Approximate values from a learned model (not calculations).

With ML-r2SCAN+rVV10 shifted to the HSE06 gap, we obtain for AsTeO4Br in P-1 a refractive index at 589 nm of 2.11.
With ML-DFT-r2SCAN, we obtain for Ti7Nb6FeSiMo3 in C2 a lowest plasma frequency of 2.09 eV.
Calculations on orthorhombic Pt2CuGe in Cmcm, #63 with ML-DFT-r2SCAN yield an interband ε2 (1.25 eV) of 22.8.
Calculations on Mn4V4Cu7Ir3 in P-6m2 with ML-DFT-r2SCAN yield a cohesive energy of 4.69 eV/atom.